At the ML-r²SCAN level, La7Mg8AlZnCu28 (F-43m, No. 216) shows an interband ε2 (5 eV) of 6.3.
According to ML-r²SCAN, Pd4Ca3O2 (P-3m1, No. 164) has an interband ε2 (5 eV) of 4.3.
According to ML-r²SCAN, Sc4RhZr2Al (R-3m, No. 166) has an interband ε2 (5 eV) of 7.8.
At the ML-r²SCAN level, Mn12SiB5 (Immm) shows an interband ε2 (5 eV) of 9.
According to ML-r²SCAN, Cu6In (I4/mmm, No. 139) has an interband ε2 (5 eV) of 5.9.
According to ML-r²SCAN, YMgZn2Ge4 (Amm2) has an interband ε2 (5 eV) of 7.7.
According to ML-r²SCAN, Tb8Si4SnGe3Ir8 (P3, No. 143) has an interband ε2 (5 eV) of 10.
At the ML-r²SCAN level, Ru4Pt (Immm) shows an interband ε2 (5 eV) of 5.9.
According to ML-r²SCAN, Zr2NbZn (P4/mmm, No. 123) has an interband ε2 (5 eV) of 10.
According to ML-r²SCAN, TaAlRu2 (P4/mmm) has an interband ε2 (5 eV) of 15.
According to ML-r²SCAN, TiGaP (I4/mmm) has an interband ε2 (5 eV) of 13.
According to ML-r²SCAN, Sc3In2FeAg13 (P4mm) has an interband ε2 (5 eV) of 5.7.